A fitted model's guesses (not simulated directly)

- amorphous Al59Ta20La16Si5 oxide: ML-DFT-r2SCAN (remark: a learned potential made the glass) estimated Eg including tail states 4.07 eV
- AcHf10In6NO29 in C2: ML-DFT-r2SCAN compression modulus 183 GPa
- Al12Ir4Pt15Rh in P1, (10-1) surface: ML-RPBE H adsorption energy (RPBE) -0.49 eV
- interface of InAsP (P fraction 0.875) with In0.125Al0.3125Ga0.5625As grown on GaAs(001): ML-HSE06 with spin–orbit coupling (remark: this method failed a lab check) electron barrier from InAs0.125P0.875 into In0.125Al0.3125Ga0.5625As 0.38 eV
- PdTe (palladium monotelluride) in P6_3/mmc: ML-r2SCAN, quasi-harmonic to first order r2SCAN-calculated average linear thermal expansivity at T = 300 K 14.9 ppm/K
- ordered Ba0.75Sr0.25LiZn2Sb2 in R3m: ML-DFT-r2SCAN electrical resistivity at 300 K 67 μΩ·cm
- InP–a-ZrO2 interface: ML-r2SCAN with hybrid band edges (remark: a learned potential made the glass; this method failed a lab check) electron barrier from InP into ZrO2 2.06 eV
- Au2CuTaS4 in Pmn2_1: ML-DFT-r2SCAN effective mass (holes) 1.01 m₀
- a-Si0.72Al0.16Ca0.12ON0.54: ML-r2SCAN+rVV10 (remark: a learned potential made the glass) mass per unit volume 2.76 g/cc
- C16H12N2O5 in P-1: ML-r2SCAN+rVV10 formation enthalpy -0.18 eV per atom
- Li3BiTe3 in R-3, diffusion of interstitial lithium, ion charge: 1, path: the easiest: ML-r2SCAN on a learned potential's paths barrier height for migration 0.39 eV
- Y4GaPS2 in P2/m: ML-r2SCAN+rVV10 shear modulus of elasticity 52 GPa